These calculated values have been blurred a little, so none is exact

We ran approximate HSE06 on the nearest-neighbour pair of a single Sc atom replacing Ga and a single N interstitial in wurtzite GaN and found that its binding energy for Sc_Ga(0) + N_i(0) → Sc_Ga–N_i(0) is 0.92 eV.